These calculated values have been blurred a little, so none is exact

{"compound": "bcc Mo", "system": "B on interstitial sites", "method": "approximate r2SCAN", "energy barrier for diffusion (excluding formation) (in all three dimensions) [eV]": 1.25}